Estimates, from a fitted model

compound | ML-estimated hardness [GPa]
thallium lead phosphide (Tl₄PbP₃), 1.35
manganese rhodium iridium boride (Mn₂.₆₆Rh₁.₈₅Ir₃.₁₅B₂) (P4/mbm, No. 127), 6.2
Sb₇S₈, 0.91
Mn5PbGa2, 4.42
Ti2SeSn, 3.17
platinum zirconium titanium oxide (Pt₂.₄Zr₀.₆TiO₈), 12.3
Ga2BN3, 19.4
LaTiVSiMo, 6.3
tungsten tin oxide (WSn₂O₆), 5.3
Li₂Ti₂FeSi₂Rh, 7.9
BaIn₂GeSe₆, 3.13
Hf-Ni-Sn compound Hf₅NiSn₃, 5.1
Ho₃B₅O₁₂, 13.2
YB₄Nb, 20.8
Pr-Ga compound PrGa₆, 3.70
iron phosphide (Fe₅P₂), 8.1